Estimates, from a fitted model

# ML-estimated thermal conductivity k [W/(m K)]; ML-estimated mean atomic volume [Å³ per atom]
Hg₂BaSe₃, 0.393 29.6
SCoO3, 2.96 11.82
Ti₂N₂O, 7.7 11.14
PbRu₆Se₈F₆, 1.77 17.14
ZnSnP₁.₂₂As₀.₇₈, 3.30 23.5
GdKSe₂, 2.30 29.4
C₃H₁₀SbI, 2.04 13.22
LiBr₀.₀₆Cl₀.₉₄, 2.38 17.48